Please note that all values here are machine-learned estimates of the indicated method's results, not actual calculations or measurements. Some random noise has been added.

Question: For B-ended rhenium diboride-type ReB2(0001) covered first with Si at 9.8 atoms per nm² and then with Pt(111) (remark: not checked against measurements), what is the relaxed work of separation (impurity left on the energetically preferred surface) in ML-estimated r2SCAN? Answer: 1.8 J/m².
The ML-estimated r2SCAN+rVV10 work of separation (relaxed separated slabs minus the joined interface, per unit area, with the impurity on its preferred side) for the Au(001)-on-rhombohedral MoB2-type MoB2(10-14) interface carrying 11.4 atoms/nm² of F (remark: this method has passed no lab check, and failed one on pairs that react) is 0.40 J/m².
For the In(101)/orthorhombic perovskite-type YAlO3(100) stack with 11.4 Zr atoms per square nanometre between the layers (remark: not checked against measurements), we find the ML-estimated r2SCAN relaxed work of separation (cost per unit area of detaching the film, with the impurity on the more favourable face) to be 2.44 J/m2.
The entry for Ta(110) on C-ended antiperovskite-type Ti3AlC(111) with 6.7e14 atoms/cm² of H trapped beneath the film (remark: this method has passed no lab check, and failed one on pairs that react) records the ML-estimated r2SCAN+rVV10 separation energy per unit area (after relaxation, impurity kept on the side that minimizes the energy) as 4.59 J/m².
What does ML-estimated r2SCAN give for the work of separation (relaxed separated slabs minus the joined interface, per unit area, with the impurity on its preferred side) of Ag(001) on HfGeO4(001) (scheelite structure) with an amount of O equivalent to 0.69 ML where the two meet (remark: not checked against measurements)? 0.2 J/m2.
The ML-estimated r2SCAN data give the work of separation for an interface holding 2.0 Mg atoms per square nanometre between Sn(100) and Mo2N(100) (anti-anatase structure) (remark: not checked against measurements) as about 1.69 J/m².
Entry for the Ag(111)/Ru-ended caesium chloride-type RuSi(111) stack with C at a coverage of 0.33 ML between the layers (remark: not checked against measurements): ML-estimated r2SCAN relaxed work of separation = about 1.9 J/m².
Here the film-substrate work of separation (including relaxation, with the impurity remaining on the surface where it is more stable) for NiAl(110) in contact with B-ended YB2(0001) (aluminium diboride structure) across an interface containing O at 13.8 atoms per nm² (remark: not checked against measurements) is given by ML-estimated r2SCAN as 0.4 J/m2.
This section concerns Al3Sc(111)/C54-type TiSi2(111) with a sheet density of 1.0e15 H atoms per cm² between film and substrate (remark: not checked against measurements), whose relaxed separation work (lower of the values for leaving the impurity on the film or on the substrate) in ML-estimated r2SCAN is about 0.8 J/m2.
Method: ML-estimated r2SCAN+rVV10; property: impurity-modified work of separation; structure: the Rh(001)-on-rutile-type TiO2(110) interface carrying C at 8.5 atoms per nm² (remark: this method failed a lab check: a work of adhesion's change between two substrates); value: 1.2 J/m2.
In ML-estimated r2SCAN+rVV10, the work of separation (relaxed, with the impurity staying on whichever surface gives the lower energy) associated with LiTaO3(11-20) (lithium niobate structure) coated with Sn(100), with S at 5.7 atoms per nm² at the boundary (remark: this method failed a lab check: a work of adhesion's change between two substrates) is 0.59 J/m2.
In this work, the work of separation for the Cd(0001)/ZrO2(101) (tetragonal zirconia structure) junction incorporating a sheet density of 4.4e14 N atoms per cm² (remark: not checked against measurements) at the ML-estimated r2SCAN level is 0.6 J/m².
Using ML-estimated r2SCAN+rVV10, we find that the relaxed separation energy per unit area for In(101) in contact with Sr-ended SrVO3(001) (cubic perovskite structure) across an interface containing 1.25 ML of H (remark: this method has passed no lab check, and failed one on pairs that react) is 0.5 J/m².
With the ML-estimated r2SCAN+rVV10 functional, the relaxed separation work (lower of the values for leaving the impurity on the film or on the substrate) for the Nb(110)/delafossite-type PtCoO2(01-12) stack with 1.2e15 S atoms per square centimetre between the layers (remark: this method has passed no lab check, and failed one on pairs that react) works out to about 1.06 J/m2.
